Rough figures, taken from calculations and perturbed at random.

The approximate HSE06 data give the metastable transition level below conduction band (+1/0) for As vacancy in zinc-blende GaAs (F-43m) (remark: v_As can rearrange into a lower defect) as about 0.59 eV.
For reference, the approximate HSE06 binding energy (positive if they attract) (between neutral defects) for a nearest-neighbor Zn(Al)–Hᵢ pair in AlN is about 3.8 eV.
With the approximate r²SCAN+rVV10 with HSE06 band edges functional, the electron barrier from the lower sheet into the upper for indium monoselenide/gallium selenide bilayer works out to -1.1 eV.
Entry for a nearest-neighbor C(O)–La(Hf) pair in HfO₂ (Pca2₁): approximate PBE0 transition level above valence band (-2/-3) = 4.26 eV.
The short answer is that the approximate r²SCAN+rVV10 with HSE06 band edges electron barrier for tungsten(110) in contact with carbon(110) (diamond type) is 4.40 eV.
This section concerns the N(O) defect in rutile GeO₂, whose transition level below conduction band (0/-1) in approximate HSE06 is about 1.8 eV.
Entry for N on O's site next to Sr on La's site in rhombohedral LaAlO3 (R-3c): approximate PBE0 transition level above valence band (-1/-2) = 3.13 eV.
We consider La migration by the vacancy mechanism in BN (F-43m, zinc-blende, on B's site, paired with a vacancy of B, charge -3), for which the approximate r²SCAN migration barrier (in all three dimensions) is 5.38 eV.
